Approximate values: calculated results with some random noise added.

The approximate r2SCAN ΔE relative to the closest pair (lowest found, q = +2, d = 4.31 Å) for a complex of hafnium substituting for indium and fluorine substituting for oxygen in bixbyite diindium trioxide is about -0.35 eV.
Our approximate r2SCAN estimate of the ΔE relative to the closest pair (lowest found, q = -2, d = 3.85 Å) for a complex of a zinc substitutional and a tin substitutional in elemental silicon-I is about -0.04 eV.
Question: For a complex of selenium substituting for arsenic and boron substituting for gallium in zinc-blende gallium monoarsenide, what is the ΔE relative to the closest pair (lowest found, q = +1, d = 4.7 Å) in approximate r2SCAN? Answer: about -0.18 eV.
The approximate r2SCAN data give the ΔE relative to the closest pair (lowest found, q = 0, d = 4.01 Å) for a complex of a nitrogen substitutional and a boron substitutional in diamond-cubic germanium as 0.00 eV.
Question: For a complex of an antimony substitutional and an antimony substitutional in diamond cubic elemental silicon, what is the ΔE relative to the closest pair (lowest found, q = +2, d = 4.52 Å) in approximate r2SCAN? Answer: about -0.46 eV.
The entry for a complex of an oxygen vacancy and nitrogen substituting for oxygen in A-type lanthanum sesquioxide (remark: a level of N_O–v_O may be missing) records the approximate r2SCAN ΔE relative to the closest pair (lowest found, q = +1, d = 5.04 Å) as about 0.16 eV.
The approximate r2SCAN functional places the ΔE relative to the closest pair (lowest found, q = 0, d = 3.22 Å) for a complex of silicon substituting for aluminum and nitrogen substituting for oxygen in α-aluminum(III) oxide (R3̄c) at 0.74 eV.
For reference, the approximate r2SCAN ΔE relative to the closest pair (lowest found, q = -2, d = 3.89 Å) for a complex of aluminum substituting for silicon and aluminum substituting for silicon in β-trisilicon tetranitride is about -0.40 eV.
Note that the approximate r2SCAN ΔE relative to the closest pair (lowest found, q = +1, d = 3.73 Å) for a complex of phosphorus substituting for nitrogen and germanium substituting for gallium in wurtzite gallium mononitride (P6₃mc) is 0.45 eV.
In this work, the ΔE relative to the closest pair (lowest found, q = 0, d = 4.28 Å) for N on O's site next to Si on In's site in bixbyite In2O3 (Ia-3) at the approximate r2SCAN level is 0.26 eV.
For the ΔE relative to the closest pair (lowest found, q = -2, d = 4.42 Å) of N on O's site next to Sc on Hf's site in HfO2 (Pca21), approximate r2SCAN yields -0.27 eV.
For the ΔE relative to the closest pair (lowest found, q = +2, d = 5.45 Å) for a complex of sulfur substituting for phosphorus and sulfur substituting for phosphorus in zinc-blende gallium monophosphide (F4̄3m), the approximate r2SCAN value is about -0.1 eV.
For a system consisting of N on O's site next to Y on Zr's site in monoclinic ZrO2 (P21/c), the approximate r2SCAN ΔE relative to the closest pair (lowest found, q = -2, d = 4.4 Å) is about -0.32 eV.
